ML estimates for known or invented materials:

| Crystal | Space group | System | Functional | Remark | Result |
|---|---|---|---|---|---|
| LuAlS3 | P63/mmc | - | ML-DFT-r2SCAN | - | effective mass of electrons 0.51 m_0 |
| Fe2CaPN(110) | Cmcm | - | ML-DFT-r2SCAN | - | F adsorption energy (r2SCAN) -2.29 eV |
| glassy (Al2O3)0.392(Y2O3)0.208(SiO2)0.4 | - | - | ML-DFT-r2SCAN | a learned potential made the glass | formation energy -3.26 eV per atom |
| HgLi2O2 | I4/mmm | O monovacancy | ML-r²SCAN with HSE06 band edges | further charges may be stable | charge-state transition level (1+/0) referenced to the VBM 1.19 eV |